Learned estimates of DFT results for known or invented materials

| crystal | symmetry | case | functional | result |
|---|---|---|---|---|
| MgZnTe2 | Pmn21 | at 300 K | ML-r²SCAN+rVV10 | isotopically pure lattice thermal conductivity 11 W/mK |
| CaMg2Cl6 | P-31m | at 300 K | ML-r2SCAN | isotopically pure lattice thermal conductivity 3.1 W/mK |
| stibiocolumbite (NbSbO4) | - | - | ML-r2SCAN | isotropic average of the lattice thermal conductivity tensor at 300 K without isotopic disorder (phonon Boltzmann equation, r2SCAN meta-GGA) 1.9 W/mK |
| LaLu3Sc4O12 | Pm, No. 6 | at 300 K | ML-r2SCAN | isotopically pure lattice thermal conductivity 2.8 W/mK |
| NdBi3O4Cl4 | Pmm2 | at 300 K | ML-r2SCAN | isotopically pure lattice thermal conductivity 2.9 W/mK |
| K2PbSnIBrCl4 | P-1, No. 2 | at 300 K | ML-r²SCAN+rVV10 | isotopically pure lattice thermal conductivity 0.5 W/mK |
| Cd5O8 | C2/m | at 300 K | ML-r²SCAN+U | isotopically pure lattice thermal conductivity 4 W/mK |
| Rb3Ag2Cl5 | Immm | at 300 K | ML-r²SCAN+rVV10 | isotopically pure lattice thermal conductivity 0.5 W/mK |
| Co3HgSe4 | P-43m | at 300 K | ML-r2SCAN | isotopically pure lattice thermal conductivity 2.9 W/mK |
| Au3VTe3S | R3m, No. 160 | at 300 K | ML-r2SCAN | isotopically pure lattice thermal conductivity 1.4 W/mK |
| ordered Cd0.2Zn0.8Te | I-4m2, No. 119 | at 300 K | ML-r²SCAN+rVV10 | isotopically pure lattice thermal conductivity 7 W/mK |
| Ca2Ag2HgAu2F20 | P4/mcc, No. 124 | at 300 K | ML-r2SCAN | isotopically pure lattice thermal conductivity 0.9 W/mK |
| CaMnSbF | P4/nmm | at 300 K | ML-r2SCAN | isotopically pure lattice thermal conductivity 3.1 W/mK |
| Ca3Ta2O8 | Cmce, No. 64 | at 300 K | ML-r2SCAN | isotopically pure lattice thermal conductivity 5 W/mK |
| MgCoIrS4 | Imma, No. 74 | at 300 K | ML-r²SCAN+rVV10 | isotopically pure lattice thermal conductivity 22 W/mK |
| tetragonal strontium bismuth niobate | - | at 300 K | ML-r2SCAN | isotopically pure lattice thermal conductivity 2.1 W/mK |
| Ta14TiPb9O48 | P2, No. 3 | temperature: 300 | ML-r2SCAN | isotropic average of the lattice thermal conductivity tensor at 300 K without isotopic disorder (phonon Boltzmann equation, r2SCAN meta-GGA) 1.4 W/mK |
| BaCr(BSe3)F2 | P63/m, No. 176 | at 300 K | ML-r2SCAN | isotopically pure lattice thermal conductivity 2.2 W/mK |
| MgMnC | Fm-3m, No. 225 | - | ML-r²SCAN+rVV10 | isotropic average of the lattice thermal conductivity tensor at 300 K without isotopic disorder (phonon Boltzmann equation, r2SCAN meta-GGA) 26 W/mK |
| Ba2MgSO6 | P4/nbm, No. 125 | - | ML-r2SCAN | isotropic average of the lattice thermal conductivity tensor at 300 K without isotopic disorder (phonon Boltzmann equation, r2SCAN meta-GGA) 6 W/mK |
| CrSnSbO6 | P42nm, No. 102 | at 300 K | ML-r²SCAN+U | isotopically pure lattice thermal conductivity 35 W/mK |
| Zn2AlPN4 | Pmn21, No. 31 | temperature: 300 | ML-r²SCAN+rVV10 | isotropic average of the lattice thermal conductivity tensor at 300 K without isotopic disorder (phonon Boltzmann equation, r2SCAN meta-GGA) 51 W/mK |
| HgAsP | R3m, No. 160 | - | ML-r²SCAN+rVV10 | isotropic average of the lattice thermal conductivity tensor at 300 K without isotopic disorder (phonon Boltzmann equation, r2SCAN meta-GGA) 2.3 W/mK |
| ScCuO3 | P21/c, No. 14 | at 300 K | ML-r2SCAN | isotopically pure lattice thermal conductivity 6 W/mK |